Typical value at room temperature, ML-estimated volume per atom V₀ of CoSn3O4N4H6: 9.8 Å³/atom
Typical value at room temperature, ML-estimated volume per atom V₀ of NdScCuGeB2: 15.3 Å³/atom